Rough figures, taken from calculations and perturbed at random

Task: estimate the approximate r2SCAN result for Al-vacancy-assisted migration of Al-site Si in zincblende AlAs (F4̄3m) (2- charge state).
Answer: 3D migration barrier 2.28 eV

Q: What does approximate r2SCAN give for Cu interstitial migration in corundum Al₂O₃ (R3̄c) (2+ charge state, unpaired electrons: 1)?
A: The 3D migration barrier is 1.67 eV.

Task: estimate the approximate r2SCAN result for H interstitial migration in anatase TiO₂ (I4₁/amd) (1+ charge state).
Answer: migration barrier in the (0 0 1) plane 0.18 eV